# Neural-network predictions for materials that may not exist

the rubidium tin fluoride Rb2SnF6 (R-3m) (T/K = 300) was studied in ML-r²SCAN, where its tunnelling percent of conductivity equals 22.
ordered SrCd0.5Hg0.5Sn3As2 (C2/m) was studied in ML-r2SCAN+rVV10, where its sunlight absorbed by an opaque piece equals 49 %.
the manganese germanide MnGe (P4/mmm) was studied in ML-r²SCAN, where its size of the spin polarisation at Fermi level equals 0 %.
intermetallic Hf2AuZn3 (R-3m) was studied in ML-r²SCAN, where its reflectance (550 nm) equals 53 %.